Surrogate-model predictions

## TaNi₂(001) [I4/mmm]/Na(100) [Im3̄m] stack
ML-predicted r2SCAN+rVV10 results
work of separation: 1.82 J m⁻²